Predictions of a model fitted to DFT (not calculations):

glassy GaSeS (atomic ratio Ga:Se:S = 56:27:17) | ML-r2SCAN+D3 (remark: a learned potential made the glass) | energy of formation per atom: -0.5 eV per atom
glassy Al$_{19.1}$Si$_{18.7}$Sr$_{3.7}$O$_{35.6}$N$_{22.8}$ | ML-r2SCAN (remark: a learned potential made the glass) | energy of formation per atom: -2.3 eV per atom
glassy Y$_{16.5}$Si$_{12.4}$Al$_{8.6}$O$_{62.5}$ | ML-r2SCAN (remark: a learned potential made the glass) | energy of formation per atom: -3.4 eV per atom
amorphous Ga10Sb15Si9Te61Se5 | ML-r2SCAN+D3 (remark: a learned potential made the glass) | energy of formation per atom: -0.1 eV per atom
amorphous Si64Al36 oxynitride with 12% N | ML-r2SCAN (remark: a learned potential made the glass) | energy of formation per atom: -2.7 eV per atom
amorphous Se66Y34 oxide | ML-r2SCAN (remark: a learned potential made the glass) | energy of formation per atom: -2.2 eV per atom
glassy GeAsSbSeS (atomic ratio Ge:As:Sb:Se:S = 27:17:15:10:31) | ML-r2SCAN+D3 (remark: a learned potential made the glass) | energy of formation per atom: -0.1 eV per atom
glassy Si$_{18.3}$Ti$_{15}$O$_{66.7}$ | ML-r2SCAN (remark: a learned potential made the glass) | energy of formation per atom: -2.9 eV per atom